Estimated by a model fitted to DFT

ZrB2(10-11)/SiC2N4(110) by ML-predicted r2SCAN+rVV10 (remark: this method failed a lab check: work of separation) => work of separation 1.15 J/m²
P213 CoSi(111) on P-6m2 MoP(0001) by ML-predicted r2SCAN+rVV10 => work of separation 5.06 J/m²
Fd-3m LuRh2(100) on Pnma TiSi(110) by ML-predicted r2SCAN+rVV10 => work of separation 3.71 J/m²
Pd2Si(10-10)/CaSO4(100) by ML-predicted r2SCAN+rVV10 (remark: this method failed a lab check: work of separation) => work of separation 0.53 J/m²
ScCl3(0001)/NaI(100) by ML-predicted r2SCAN+rVV10 => work of separation 0.18 J/m²
Nb2GaC(0001)/TaB2(0001) by ML-predicted r2SCAN+rVV10 => work of separation 6.8 J/m²
CoSi(100)/AcH2(111) by ML-predicted r2SCAN+rVV10 => work of separation 2 J/m²
Pd7Se2(001)/KMgH3(110) by ML-predicted r2SCAN+rVV10 (remark: this method failed a lab check: work of separation) => work of separation 1.93 J/m²